Surrogate-model predictions

crystal; functional; remark; work of separation W_sep [J/m²]
La(111)/Ti-terminated Ti5Si3(0001) interface; ML-predicted r2SCAN+rVV10; this method has passed no lab check, and failed one on pairs that react; 2.47
Pmmn Cu3Al(100) on Pm-3m RuAl(100); ML-predicted r2SCAN+rVV10; -; 4.23
Im-3m Li(111) on P-3m1 CaI2(0001); ML-predicted r2SCAN+rVV10; this method failed a lab check: work of separation; 0.24
hexagonal TiSe(10-10) on top of tetragonal BaHI(001); ML-predicted r2SCAN+rVV10; this method failed a lab check: work of separation; 0.19
β-Mn-type Mo3Al2C(110) on top of cubic BAs(110); ML-predicted r2SCAN+rVV10; this method failed a lab check: work of separation; 2.41
L12-ordered CuAu3(100) on top of oP10-CrB4(100); ML-predicted r2SCAN+rVV10; -; 3.42
P-3m1 TiSe2(0001) on Fm-3m Al(111); ML-predicted r2SCAN+rVV10; -; 0.79
P4/nmm CaHBr(001) on R-3m CuCrO2(1-102); ML-predicted r2SCAN+rVV10; -; 0.33
Fm-3m NbN(100) on Fm-3m SrO(100); ML-predicted r2SCAN+rVV10; this method failed a lab check: work of separation; 1.16
orthorhombic Cu2SnTe3(010) on top of cubic Xe(111); ML-predicted r2SCAN+rVV10; this method failed a lab check: work of separation; 0.15
R-3m RbTmS2(10-14) on I4/mmm Th2N2Te(103); ML-predicted r2SCAN+rVV10; -; 1.16
α-Ti3SiC2(0001) on top of cubic PbTiO3(100); ML-predicted r2SCAN+rVV10; this method failed a lab check: work of separation; 3.42